Crystal, Space group, Case, Functional, Remark, Result
In2TeSe2, R3m, "Te–Se exchange defect, charge: 0", ML-r2SCAN, -, formation energy of a close antisite pair -0.01 eV
Rh2Pt3PdCr3, C2/m, -, ML-PBEsol, -, estimated energy band gap 0.00 eV
Nb2ScRb3O8, P-3m1, -, ML-r2SCAN, -, ΔHf -2.82 eV/atom
Fm-3m HoTe(100) on Pnnm CaCl2(010), -, -, ML-r2SCAN+rVV10 with HSE06 band edges, this method failed a lab check; 4f levels left out, barrier height ΦBn 1.76 eV
ML MoSe2–a-Nb0.9Hf0.1O2.45 interface, -, -, ML-r2SCAN with hybrid band edges, a learned potential made the glass; this method failed a lab check, conduction-edge offset (barrier for electrons) -0.04 eV
MoCo2Ti2Sb, P-4m2, -, "ML-r2SCAN, quasi-harmonic to first order", -, r²SCAN orientation-averaged coefficient of linear thermal expansion at 300 K 7.7 ×10⁻⁶ K⁻¹
Zr10Co3Cu2AsP4, Pm, (10-2) surface, ML-r2SCAN, -, r²SCAN adsorption energy of F -2.71 eV
BaSi6 contact on In2AsP(001), -, -, ML-r2SCAN, -, interface energy -0.71 J/m2
PdKRbTeO5, P-1, -, ML-r2SCAN, -, conduction-band effective mass 3.4 m_e
amorphous Zr0.69La0.31O1.84, -, -, ML-r2SCAN with HSE06's shift, a learned potential made the glass; this method failed a lab check, estimated Tauc gap 5.19 eV
C12H8MnN4S2, C2/c, -, ML-r2SCAN+rVV10, -, hole effective mass mh* 13.1 m_e
O (oxygen), P3_121, "(10-11) face, from the bulk band edges", ML-r2SCAN+rVV10, -, ionisation energy 7.10 eV
InEuLi4, F-43m, "In–Eu exchange defect, charge: 0", ML-r2SCAN, -, formation energy of a close antisite pair 1.78 eV
HfTi3O8, I-42m, "Nb on Hf's site, in the growth that favours it most", ML-r2SCAN with HSE06 band edges, further charges may be stable, midgap formation energy -0.31 eV
Pnma GeSe(100) on R-3c Ga2O3(01-12), -, -, ML-r2SCAN+rVV10 with HSE06 band edges, -, VBM of GeSe relative to Ga2O3 3.28 eV
Ta5C4N, P21/m, "neutral N vacancy, N-rich", ML-r2SCAN, -, E_f 1.81 eV
KAl(CN2)2, P-4n2, -, ML-r2SCAN, -, ΔHf -0.60 eV/atom
(116)-oriented CoMn3TiKAs3 surface, I-4m2, -, ML-r2SCAN, -, surface energy γ 0.82 J/m2
Na2CsAs, Pmmn, Cs_i defect, ML-r2SCAN+rVV10 with HSE06 band edges, further charges may be stable, (+/0) defect level above the top of the valence band 0.93 eV
Ba3S2, Cmcm, (110) surface, ML-RPBE, -, RPBE adsorption energy of OOH 1.45 eV
Co3K8O8, C2/m, -, ML-r2SCAN+U, -, conduction-band effective mass 32 m_e
Zn2ZrO4, P4322, "Zn migration by the interstitial mechanism, charge: 2, path: the easiest", ML-r2SCAN on a learned potential's paths, -, activation barrier for hopping 0.31 eV
V2MoPt, P4/mmm, -, ML-r2SCAN, -, modulus of rigidity (G) 93 GPa
ordered Mg0.2Zn0.8S, I-4m2, "Vac_S^0 defect, S-rich growth conditions", ML-r2SCAN+rVV10, -, E_f 4.10 eV
GaAs0.875Sb0.125/In0.375Al0.625As on GaAs(001), -, -, ML-HSE06+SOC, this method failed a lab check, VBM of GaAs0.875Sb0.125 relative to In0.375Al0.625As 0.41 eV
Hg0.4375Cd0.5625S/GaP on GaAs(110), -, -, ML-HSE06+SOC, this method failed a lab check, CBM of GaP relative to Hg0.4375Cd0.5625S 1.05 eV
largely disordered LaRe gate electrode on a-ZrO2, -, -, ML-r2SCAN, a learned potential made the glass; this method failed a lab check, effective work function of the metal on the dielectric 3.46 eV
VFeCoO5, Pnma, "Co_V defect, in the growth regime where the defect forms most readily", ML-r2SCAN with HSE06 band edges, further charges may be stable, midgap formation energy 2.45 eV
PdNa2TeS, Cm, -, ML-r2SCAN, -, ΔHf -0.89 eV/atom
(101)-oriented Mo2WVNb surface, P2_1/m, -, ML-r2SCAN, -, work function Φ 3.84 eV
Bi(0001) on MoSi2(101), -, -, ML-r2SCAN+rVV10, this method failed a lab check, ideal work of separation 0.98 J/m2
SrNiMo2O8, R-3, -, ML-r2SCAN+U, -, hole effective mass mh* 4.8 m_e